# Approximate values from a learned model (not calculations)

[ML-r²SCAN+rVV10 with HSE06 band edges] interface between Be (0001) and corundum-type In₂O₃ (0001): n-type SBH = -0.33 eV
[ML-r²SCAN+rVV10] LaCu₂ (0001)/Ga₂AsP (112) [zincblende (110)] (remark: this method failed a lab check): work of separation per unit area = 1.97 J/m²
[ML-DFT-r2SCAN] RuZn₃/CdSe (101̄0) Schottky contact: interface energy E_int = 0.71 J/m²
[ML-DFT-r2SCAN] Sr3Pd2Zn4 (C2/m): estimated bandgap = 0.00 eV